Machine-learned estimates follow: all values approximate what the named method would give, and none is a calculation or measurement. Some random noise has been added.

In the ML-estimated r2SCAN description of the CuAu(101)-on-FeB-type TiSi(210) interface carrying 3.4 F atoms per square nanometre (remark: not checked against measurements), the work of separation (relaxed, with the impurity staying on whichever surface gives the lower energy) is 1.0 J/m2.
What does ML-estimated r2SCAN give for the work of separation (relaxed separated slabs minus the joined interface, per unit area, with the impurity on its preferred side) of the Pt3Sn(111)/V-ended aluminium diboride-type VB2(0001) boundary decorated with 3.0 atoms/nm² of Cr (remark: not checked against measurements)? 4.29 J/m2.
The table lists the ML-estimated r2SCAN+rVV10 relaxed separation energy per unit area for the Co(0001)-on-HfO2(001) (tetragonal zirconia structure) interface carrying S at 0.17 monolayer coverage (remark: this method failed a lab check: a work of adhesion's change between two substrates) as 0.53 J/m2.
The ML-estimated r2SCAN data give the work of separation (relaxed separated slabs minus the joined interface, per unit area, with the impurity on its preferred side) for the NiAl(110)/TiO2-ended cubic perovskite-type SrTiO3(001) stack with 13.2 atoms/nm² of Cl between the layers (remark: not checked against measurements) as 0.20 J/m2.
The ML-estimated r2SCAN+rVV10 prediction for the relaxed work of separation (impurity left on the energetically preferred surface) of Sb(0001) deposited over 1.2e15 atoms/cm² of S on C54-type TiSi2(001) (remark: this method has passed no lab check, and failed one on pairs that react) is about 0.46 J/m2.
The value we adopt for the ML-estimated r2SCAN+rVV10 work of separation of Sb(0001) on B-ended aluminium diboride-type ZrB2(0001) with O at an areal density of 2.9 nm^-2 where the two meet (remark: this method has passed no lab check, and failed one on pairs that react) is 1.1 J/m².
When Cu(111)/X1 oxyorthosilicate-type La2SiO5(100) with C impurities at 7.6e14 cm⁻² between film and substrate (remark: this method failed a lab check: a work of adhesion's change between two substrates) is treated with ML-estimated r2SCAN+rVV10, the relaxed separation work (lower of the values for leaving the impurity on the film or on the substrate) is 0.46 J/m2.
Method: ML-estimated r2SCAN; property: relaxed separation energy per unit area; structure: Sn(100) bonded to FeB-type TiSi(210) with 1.2e15 S atoms per square centimetre in between (remark: not checked against measurements); value: 0.6 J/m².
